According to ML-r2SCAN, Fr2Ga2Sb2O7 in P-3m1 has an εs of 7.4. According to ML-r2SCAN, Rh2Zn3Ge2 in C2/m has a heat of formation of -0.30 eV/atom. At the ML-r2SCAN level, a-SiO2/a-HfO2 (oxide layer: 50% C + 50% Ra) (remark: a learned potential made the glass; this method failed a lab check; the HfO2 is largely crystalline) shows a ΔVT of -1.096 V. At the ML-r²SCAN+rVV10 with HSE06 band edges level, Fm-3m SrO(100) on P3221 SiO2(10-10) shows a valence band offset ΔEv (positive if lower in SiO2) of 1.28 eV.